Rough figures, taken from calculations and perturbed at random

When substitutional F on the O site in the first coordination shell of a single Zr atom replacing Sc in bixbyite Sc2O3 is calculated with approximate HSE06, the +2/+1 charge-state transition energy above the VBM is 5.1 eV.
We ran approximate HSE06 on the C_O-Si_Al complex in alpha-Al2O3 and found that its binding energy (positive if they attract) (C_O(0) + Si_Al(+1) → C_O–Si_Al(+1)) is 1.03 eV.
We ran approximate HSE06 on F at an O site paired with a N atom at an interstitial site in monoclinic HfO2 (remark: F_O–N_i(-2) can rearrange into a lower defect; F_O–N_i can rearrange into a lower defect; N_i(-3) can rearrange into a lower defect; the host may rearrange around N_i(-3); N_i can rearrange into a lower defect) and found that its binding energy (attraction positive) for F_O(+1) + N_i(-3) → F_O–N_i(-2) is 1.51 eV.
We ran approximate HSE on a complex of vanadium incorporated on the Si sublattice and F at an interstitial site in 4H-carborundum and found that its transition level ε(+2/+1) measured from the VBM is 0.4 eV.
When a vacancy of O next to a vacancy of Zr in m-ZrO2 is calculated with approximate HSE06 (remark: the host may rearrange around v_O–v_Zr(+1); the host may rearrange around v_O–v_Zr(0)), the ε(+1/0) referenced to the valence band edge is 1.7 eV.
When a complex of a single Si atom replacing Ga and the Si-on-As substitution at nearest-neighbour separation in zinc-blende GaAs is calculated with approximate HSE06, the binding energy (Fermi level at the conduction band's bottom) is 0.8 eV.
When Be on the B site paired with Mg on the B site in bulk hexagonal BN is calculated with approximate HSE06 (remark: Be_B–Mg_B(+2) can rearrange into a lower defect), the fixed-charge binding energy (q = +2) is 1.15 eV.
We ran approximate HSE06 on the +3 state of interstitial Au in YF3 (orthorhombic) and found that its migration barrier (in all three dimensions) is 1.61 eV.
When the nearest-neighbour pair of Zr at a site normally held by La and Ge substituting for La in hexagonal La2O3 is calculated with approximate HSE06 (remark: the host may rearrange around Ge_La–Zr_La(+3)), the energy of the +3/+2 transition above the valence band top is 0.5 eV.
When the Mo-on-In substitution immediately neighbouring an interstitial O atom in cubic In2O3 is calculated with approximate HSE06, the pair binding energy (Mo_In(+3) + O_i(0) → Mo_In–O_i(+3)) is 0.31 eV.
When the S_Si-Sb_Si complex in diamond cubic Si (Fd-3m) is calculated with approximate HSE06, the complex binding energy with E_F at mid-gap is 0.76 eV.
We ran approximate HSE06 on the nearest-neighbour pair of F on the O sublattice and the F-on-O substitution in α-quartz GeO2 (P3121) and found that its binding energy (positive if they attract) (F_O(+1) + F_O(+1) → F_O–F_O(+2)) is -0.22 eV.